Estimated by a model fitted to DFT

CuZn(110) on SrMoO3(110) (cubic perovskite structure) by estimated r²SCAN+rVV10 (remark: this method has passed no lab check, and failed one on pairs that react) => interfacial work of separation 1.14 J/m^2
tetragonal TaP(001) on a D022 NbGa3(112) substrate by estimated r²SCAN+rVV10 => interfacial work of separation 4.46 J/m^2
hcp Os(0001) on a fcc Pb(100) substrate by estimated r²SCAN+rVV10 => interfacial work of separation 2.4 J/m^2
tetragonal BaNb4O6(001) on a cubic Pd3Sn(111) substrate by estimated r²SCAN+rVV10 => interfacial work of separation 1.4 J/m^2
CsCl-type TmTl(111) on an orthorhombic ScGe2(010) substrate by estimated r²SCAN+rVV10 => interfacial work of separation 2.25 J/m^2
tetragonal CoPt(001) on a rhombohedral Ba3As2O8(01-12) substrate by estimated r²SCAN+rVV10 (remark: this method failed a lab check: work of separation) => interfacial work of separation 0.82 J/m^2
orthorhombic Ir2Si(100) on a TiSi2(010) (Fddd) substrate by estimated r²SCAN+rVV10 => interfacial work of separation 4.34 J/m^2
film of Pb(111) on NbSi2(0001) (C40 type) by estimated r²SCAN+rVV10 (remark: this method has passed no lab check, and failed one on pairs that react) => interfacial work of separation 1.6 J/m^2
orthorhombic ZrPtGe(001) on a β-Mo2N(100) substrate by estimated r²SCAN+rVV10 => interfacial work of separation 3.32 J/m^2
orthorhombic ScAlN2(110) [wurtzite (10-10)] on a scheelite CaWO4(112) substrate by estimated r²SCAN+rVV10 => interfacial work of separation 1.23 J/m^2
C49 ZrSi2(010) on a cubic YZn(100) substrate by estimated r²SCAN+rVV10 => interfacial work of separation 3.94 J/m^2
rhombohedral GaF3(01-12) on an orthorhombic AlGaN2(010) [wurtzite (10-10)] substrate by estimated r²SCAN+rVV10 => interfacial work of separation 1.15 J/m^2
orthorhombic IrGe(001) on a tetragonal MgF2(101) substrate by estimated r²SCAN+rVV10 (remark: this method failed a lab check: work of separation) => interfacial work of separation 0.44 J/m^2
film of Ce(111) on Sc2Si2O7(110) (thortveitite type) by estimated r²SCAN+rVV10 (remark: this method failed a lab check: a work of adhesion's change between two substrates) => interfacial work of separation 1.3 J/m^2
orthorhombic TlAgTe(101) on a monoclinic As2Te3(100) substrate by estimated r²SCAN+rVV10 => interfacial work of separation 0.29 J/m^2
cubic TiN(100) on a cubic TiCoSb(110) substrate by estimated r²SCAN+rVV10 (remark: this method failed a lab check: work of separation) => interfacial work of separation 1.65 J/m^2
cubic LaMg2(110) on a C15 YPt2(110) substrate by estimated r²SCAN+rVV10 => interfacial work of separation 3.2 J/m^2
Fd-3m YIr2(111) on Pnma YAlO3(110) by estimated r²SCAN+rVV10 (remark: this method failed a lab check: work of separation) => interfacial work of separation 2.2 J/m^2
trigonal Sb2Te(0001) on a cubic TbHg(100) substrate by estimated r²SCAN+rVV10 => interfacial work of separation 2.52 J/m^2
hexagonal CdSe(10-10) on an orthorhombic Ba2ZnAs2(010) substrate by estimated r²SCAN+rVV10 => interfacial work of separation 0.81 J/m^2
Pm-3m TiRe(110) on I4/mcm TiSb2(110) by estimated r²SCAN+rVV10 => interfacial work of separation 3.45 J/m^2
Ir(001) on WSi-ended W5Si3(110) (W5Si3 structure) by estimated r²SCAN+rVV10 (remark: this method has passed no lab check, and failed one on pairs that react) => interfacial work of separation 5.81 J/m^2
Cmm2 V2MoO8(010) on I41/amd TaBO4(110) by estimated r²SCAN+rVV10 => interfacial work of separation 1.09 J/m^2
δ-Ni2Si(100) on a cubic SrCl2(110) substrate by estimated r²SCAN+rVV10 (remark: this method failed a lab check: work of separation) => interfacial work of separation 0.93 J/m^2